Predictions of a model fitted to DFT for materials that may not exist (not simulated directly)

ML-r2SCAN meta-GGA run on O2PtZn in P42/mmc, (201)-oriented surface finished: valence band maximum below the vacuum level = 5.18 eV
ML-r2SCAN+rVV10 run on CeK2Te4U in P2/m, (001)-oriented surface finished: valence band maximum below the vacuum level = 1.63 eV
ML-r2SCAN meta-GGA run on FOY in R-3m, (10-14)-oriented surface finished: valence band maximum below the vacuum level = 6.56 eV
ML-r2SCAN meta-GGA run on AsO5Ta in C2, (001)-oriented surface finished: valence band maximum below the vacuum level = 8.84 eV
ML-r2SCAN+rVV10 run on C7H3OClF2 in P-1, (001)-oriented surface finished: valence band maximum below the vacuum level = 5.85 eV
ML-r2SCAN meta-GGA run on Cu4SnCr2O12 in Cc, (010) surface finished: valence band maximum below the vacuum level = 6.93 eV
ML-r2SCAN+U run on Ga4O9V2 in P-3c1, (0001)-oriented surface finished: valence band maximum below the vacuum level = 4.87 eV
ML-r2SCAN+U run on FeO8RuSr4 in Cmmm, (100)-oriented surface finished: valence band maximum below the vacuum level = 3.43 eV
ML-r2SCAN+rVV10 run on Al2LiN4P in Pmn21, (110)-oriented surface finished: valence band maximum below the vacuum level = 5.07 eV
ML-r2SCAN+rVV10 run on MgSe2Zn in Pna21, (320)-oriented surface finished: valence band maximum below the vacuum level = 6.28 eV
ML-r2SCAN meta-GGA run on N10OZr8 in R-3m, (11-23)-oriented surface finished: valence band maximum below the vacuum level = 4.96 eV
ML-r2SCAN meta-GGA run on La2P4O13 in C2221, (010) surface finished: valence band maximum below the vacuum level = 7.96 eV
ML-DFT (PBEsol) run on N2SnZn in I-42d, (110)-oriented surface finished: valence band maximum below the vacuum level = 5.54 eV
ML-r2SCAN meta-GGA run on AcO5Rb4 in P-1, (101)-oriented surface finished: valence band maximum below the vacuum level = 2.52 eV
ML-r2SCAN+rVV10 run on GeSb2Zn in I-42d, (100)-oriented surface finished: valence band maximum below the vacuum level = 4.61 eV
ML-r2SCAN meta-GGA run on Ba3Nb2O8 in R-3m, (10-11) surface finished: valence band maximum below the vacuum level = 4.87 eV
ML-r2SCAN meta-GGA run on RbSbB2O6 in Cc, (13-3) surface finished: valence band maximum below the vacuum level = 5.85 eV
ML-r2SCAN meta-GGA run on Rb3S6Sc2Tl in C2/m, (010)-oriented surface finished: valence band maximum below the vacuum level = 4.56 eV
ML-r2SCAN meta-GGA run on Ac2NaO6Sb in P21/c, (101)-oriented surface finished: valence band maximum below the vacuum level = 4.36 eV
ML-r2SCAN+rVV10 run on Rb3NbO4 in I-43m, (110) surface finished: valence band maximum below the vacuum level = 3.89 eV
ML-r2SCAN+rVV10 run on CsK2MoPb2Sn2 in Pmmn, (110)-oriented surface finished: valence band maximum below the vacuum level = 2.34 eV
ML-r2SCAN meta-GGA run on GeSi2Sn in I212121, (010)-oriented surface finished: valence band maximum below the vacuum level = 4.93 eV
ML-r2SCAN meta-GGA run on HfMoO10V2 in Pmn21, (010)-oriented surface finished: valence band maximum below the vacuum level = 8.63 eV
ML-r2SCAN+U run on In3Li4O8Sc in P-1, (110)-oriented surface finished: valence band maximum below the vacuum level = 5.77 eV